Rough figures, taken from calculations and perturbed at random

According to approximate HSE06, C on O's site next to interstitial Cu in monoclinic HfO2 (space group P21/c) (remark: C_O–Cu_i(+5) may not be converged; the host may rearrange around C_O–Cu_i(+4); a level of C_O–Cu_i may be missing) has a transition level above valence band (+5/+4) of 2.43 eV.
According to approximate HSE06, Ca on Ga's site next to P on N's site in wurtzite GaN (space group P63mc) (remark: Ca_Ga–P_N can rearrange into a lower defect) has a transition level above valence band (0/-1) of 1.11 eV.
According to approximate HSE06, a Sb–Te defect pair (Sb(Si)–Te(Si)) in c-silicon has a binding energy (positive if they attract) (between neutral defects) of 1.3 eV.
According to approximate HSE06, an O–vacancy defect pair (O(N)–v(Si)) in beta-silicon nitride (remark: the host may rearrange around O_N–v_Si(0); the host may rearrange around O_N–v_Si(-1); O_N–v_Si can rearrange into a lower defect) has a transition level above valence band (0/-1) of 0.88 eV.
According to approximate HSE06, a H–H defect pair (H(i)–H(i)) in α-aluminum oxide has a binding energy (positive if they attract) (between neutral defects) of 3.97 eV.
At the approximate HSE06 level, a Mg–Zn defect pair (Mg(Ga)–Zn(Ga)) in beta-gallium(III) oxide shows a transition level above valence band (-1/-2) of 1.51 eV.
At the approximate HSE06 level, a Be–O defect pair (Be(B)–O(N)) in cubic boron nitride shows a binding energy (positive if they attract) (between neutral defects) of 7.09 eV.
According to approximate HSE06, F on O's site next to Sr on Hf's site in HfZrO4 (space group Pc) (an ordered alloy) has a transition level above valence band (-1/-3) of 5.9 eV.
According to approximate HSE06, a C–Ga defect pair (C(As)–Ga(As)) in zinc-blende gallium(III) arsenide (space group #216) has a binding energy (positive if they attract) (Fermi level at mid-gap) of -0.03 eV.
At the approximate HSE06 level, a N–P defect pair (N(C)–P(Si)) in zinc-blende silicon carbide shows a binding energy (positive if they attract) (Fermi level at the valence band's top) of -0.92 eV.
At the approximate HSE06 level, a vacancy–H defect pair (v(Ga)–H(i)) in IGZO (space group #10) (alloy in an ordered configuration) (remark: the host may rearrange around v_Ga–H_i(+1)) shows a transition level above valence band (+1/-2) of 1.1 eV.
At the approximate HSE06 level, a C–Si defect pair (C(O)–Si(In)) in bixbyite indium(III) oxide (space group #206) (remark: C_O–Si_In(+3) has rearranged away from the named sites) shows a binding energy (positive if they attract) (C_O(+2) + Si_In(+1) → C_O–Si_In(+3)) of 1.66 eV.
At the approximate HSE06 level, a F–Sn defect pair (F(O)–Sn(Zn)) in wurtzite zinc(II) oxide shows a binding energy (positive if they attract) (Fermi level at the conduction band's bottom) of 1 eV.
According to approximate HSE06, a F–vacancy defect pair (F(O)–v(Hf)) in hafnon (hafnium orthosilicate) (remark: the host may rearrange around F_O–v_Hf(+1)) has a transition level above valence band (+1/-1) of 1.73 eV.
At the approximate HSE06 level, an Al–Y defect pair (Al(Ge)–Y(Ge)) in alpha-quartz germania (space group #152) (remark: Al_Ge–Y_Ge can rearrange into a lower defect; Y_Ge can rearrange into a lower defect) shows a binding energy (positive if they attract) (between neutral defects) of 2.05 eV.